Estimates from a network trained on simulations for materials that may not exist.

According to ML-r2SCAN+rVV10, trigonal MgHfCl6 [P-31c, #163] has an average electron effective mass of 5.8 m_e.

At the ML-r2SCAN meta-GGA level, tetragonal SrAl4Sb2O12 [I4/m, #87] shows a high-frequency relative permittivity of 3.27.

According to ML-HSE06 hybrid DFT, orthorhombic Y2CuHfO6 [Ibca, #73] has a high-frequency relative permittivity of 3.99.

At the ML-r2SCAN+rVV10 level, amorphous Si58H32Ni5O5 at 2.115 g/cm³ (remark: a learned potential made the glass) shows a Young's modulus of 75 GPa.

At the ML-r2SCAN with HSE06 band edges level, the interface between Sc3CoC4 and AlGaAs2(001) (remark: this method failed a lab check) shows an electron injection barrier of 0.63 eV.

According to ML-r2SCAN+rVV10, Ta2GaC(0001) on Sn4Ge3(001) [Pnma] (remark: this method failed a lab check) has a separation work of 3.00 J/m².

At the ML-r2SCAN+rVV10 level, Ta2O5–Nb2O5–TeO2–TiO2 glass (22.9 mol% Ta2O5, 20 mol% Nb2O5, 37.1 mol% TeO2, 20 mol% TiO2) (remark: a learned potential made the glass) shows a mass density ρ_m of 5.66 g cm⁻³.

According to ML-r2SCAN+rVV10 with HSE06 band edges, P21/m HfS3(001) on P63/m Sr3GaN3(0001) has a VBO (HfS3 relative to Sr3GaN3) of -1.21 eV.

At the ML-r2SCAN+rVV10 level, P21/m ZrTe3(001) on Fm-3m CdO(100), fit 2 (remark: this method failed a lab check) shows a separation work of 0.50 J/m².

At the ML-r2SCAN meta-GGA level, Cd solute in hcp Co at 550 K shows a free energy of grain boundary segregation of -0.59 eV.

At the ML-r2SCAN meta-GGA level, amorphous Ga41Zn34W25 oxide (remark: a learned potential made the glass) shows a static relative permittivity ε_r of 11.1.

At the ML-RPBE level, a (0001)-oriented rhombohedral CuMnO3 surface [R-3, #148] shows a RPBE E_ad(OOH) of 4.35 eV.

At the ML model of a learned potential level, Si0.76Mg0.24O1.22N0.36 glass shows a ρ_mass of 2.59 g cm⁻³.

At the ML-r2SCAN meta-GGA level, TiTa2N3 [P-3m1] shows a ρ(300 K) of 25.5 μΩ-cm.

According to ML-r2SCAN+rVV10, monoclinic C14H12CuN4O4 [P2_1/c, #14] has an average electron effective mass of 19.8 m_e.

According to ML-HSE06 hybrid DFT, cubic Fr2NaYbCl6 [Fm-3m, #225] has a predicted band gap E_g of 3.62 eV.

At the ML-r2SCAN meta-GGA level, tetragonal Pt4Pd4Te [I4/mmm, #139] shows a heat of formation of -0.07 eV atom⁻¹.

At the ML-r2SCAN with HSE06 band edges level, the interface between TiPt8 and O-terminated diamond(111) (remark: this method failed a lab check) shows an electron injection barrier of 3.72 eV.

At the ML-r2SCAN+rVV10 level, monoclinic Dy6H6N2O2Se [P2_1/c, #14] shows a hole mass of 1.20 m_e.

At the ML-r2SCAN+rVV10 level, Al24As16Sb45S15 glass (at.%) (remark: a learned potential made the glass) shows a formation energy of -0.32 eV atom⁻¹.

According to ML-r2SCAN and r2SCAN+rVV10, orthorhombic LiCdIn2Br5 [Cmc2_1, #36] has an ε_s of 24.3.

According to ML-r2SCAN meta-GGA, NaPbIrI6 [P312] has a heat of formation of -0.61 eV atom⁻¹.

According to ML-r2SCAN+rVV10, a dilute Al impurity in rhombohedral Sb [R-3m, #166] has a heat of solution with respect to the pure elemental solute of 0.34 eV.

According to ML-r2SCAN meta-GGA, cubic Nb6ZrAl [Pm-3, #200] has a heat of formation of -0.10 eV atom⁻¹.